Estimates from a network trained on simulations for known or invented materials (not calculations).

ML-r²SCAN run on Ga₄Ca₂YSr [Amm2] finished: transverse sound speed = 2.6 km/s
ML-r²SCAN+rVV10 run on Fd-3m TiW(110) [bcc (110)] on Cmc21 Ag5SbS4(010) finished: interface dipole = -0.7 eV
ML-r²SCAN run on LaRu2P2 [I4/mmm] finished: interband ε2 (0.5 eV) = 21
ML-r²SCAN shifted to the HSE06 gap run on holmium pentaphosphide (HoP₅) [P2₁/m] finished: onset of direct absorption at 1 per μm = 1.5 eV